Estimated by a model fitted to DFT

crystal & theory & ideal work of separation (W_sep) [J/m^2] \\
\hline
film of W(100) (Im-3m) on CoGe(100) (C2/m) & ML-r²SCAN+rVV10 & 4.31 \\